Machine-learned estimates follow: all values approximate what the named method would give, and none is a calculation or measurement. Some random noise has been added.

Question: For an overlayer of Fe(110) on Sn-ended 211 MAX-type Zr2SnC(0001) with S at an areal density of 8.0 nm^-2 at the buried interface (remark: this method has passed no lab check, and failed one on pairs that react), what is the relaxed work of adhesion in estimated r2SCAN+rVV10? Answer: 0.34 J/m².
Estimated r2SCAN+rVV10 predicts the work of adhesion (energy per area to part the interface into relaxed surfaces, leaving the impurity where the energy is lower) for the Os(0001)/C-ended tungsten carbide-type WC(0001) stack with 10.3 H atoms per square nanometre between the layers (remark: this method has passed no lab check, and failed one on pairs that react) to be about 2.16 J/m2.
The entry for Cd(0001) on Mo-ended SrMoO3(001) (cubic perovskite structure) with Cl at 1.08 monolayer coverage where the two meet (remark: this method has passed no lab check, and failed one on pairs that react) records the estimated r2SCAN+rVV10 relaxed work of separation (impurity left on the energetically preferred surface) as 1.0 J/m2.
The entry for the Cr(110)-on-Co2Si-type Ni2Si(100) interface carrying 3.9 atoms/nm² of P (remark: this method has passed no lab check, and failed one on pairs that react) records the estimated r2SCAN+rVV10 film-substrate work of separation (including relaxation, with the impurity remaining on the surface where it is more stable) as 2.9 J/m².
The estimated r2SCAN value of the relaxed interfacial work of separation for Al3Sc(111) on TaSi2(0001) (C40 structure) with 1.0e15 atoms/cm² of F between them (remark: not checked against measurements) is 0.5 J/m2.
For the separation energy per unit area (after relaxation, impurity kept on the side that minimizes the energy) for the interface between Ag(111) and MoB2(01-12) (rhombohedral MoB2 structure) containing H at a dose of 5.8e14 cm^-2 (remark: not checked against measurements), the estimated r2SCAN value is 0.8 J/m2.
The value we adopt for the estimated r2SCAN+rVV10 interfacial work of separation of the Pt(111)/SrF2(110) (fluorite structure) interface after the addition of O at an areal density of 12.8 nm^-2 (remark: this method failed a lab check: a work of adhesion's change between two substrates) is 0.70 J/m2.
The estimated r2SCAN+rVV10 functional places the work of separation after relaxation for the Al(111)/B-ended TaB2(0001) (aluminium diboride structure) interface with Mg at a coverage of 0.78 ML (remark: this method has passed no lab check, and failed one on pairs that react) at 2.2 J/m2.
According to estimated r2SCAN, the separation energy per unit area (after relaxation, impurity kept on the side that minimizes the energy) for TiN(001) on α-MoB-type WB(112) with 6.5 atoms/nm² of N between them (remark: not checked against measurements) equals about 1.0 J/m2.
For the Ir(111)-on-Na2O(111) (antifluorite structure) interface carrying C at a coverage of 0.44 ML (remark: this method failed a lab check: a work of adhesion's change between two substrates), the estimated r2SCAN+rVV10 film-substrate work of separation (including relaxation, with the impurity remaining on the surface where it is more stable) is about 0.73 J/m2.
Estimated r2SCAN+rVV10 relaxed separation work (lower of the values for leaving the impurity on the film or on the substrate) for Cr(110) in contact with TiB(101) (FeB structure) across an interface containing 0.42 ML of F (remark: this method has passed no lab check, and failed one on pairs that react): 1.26 J/m².
The estimated r2SCAN+rVV10 functional places the relaxed work of separation for NiGe(011) (MnP structure) covered first with 13.3 atoms/nm² of Cl and then with Sb(0001) (remark: this method has passed no lab check, and failed one on pairs that react) at 0.7 J/m2.
Based on estimated r2SCAN, the relaxed work of adhesion for TaN(10-10) (tungsten carbide structure) covered first with 0.58 ML of F and then with Cr(110) (remark: not checked against measurements) is estimated at 0.14 J/m2.
Estimated r2SCAN | an interface holding S at 1/4 monolayer coverage between Cr(110) and FeB-type TiB(210) (remark: not checked against measurements) | interfacial work of separation | about 3.1 J/m2
The estimated r2SCAN value of the work of separation after relaxation for Mo(110) deposited over 4.2 P atoms per square nanometre on rock salt-type TaN(001) (remark: not checked against measurements) is about 2.1 J/m².
